A fitted model's guesses for real and hypothetical materials (not first-principles results)

Fm-3m Na2Te(110) on Pm-3m BaSnO3(100) by ML-r²SCAN+rVV10 (remark: this method failed a lab check) => work of separation W_sep 0.94 J/m²
monoclinic Y2SiO5(11-1) on top of tetragonal Ga2Te5(100) by ML-r²SCAN+rVV10 (remark: this method failed a lab check) => work of separation W_sep 0.39 J/m²
orthorhombic LaOS(110) on top of orthorhombic Rb2P3(111) by ML-r²SCAN+rVV10 (remark: this method failed a lab check) => work of separation W_sep 0.69 J/m²
trigonal La2O2Se(01-11) on top of orthorhombic Ag2O3(010) by ML-r²SCAN+rVV10 (remark: this method failed a lab check) => work of separation W_sep 1.94 J/m²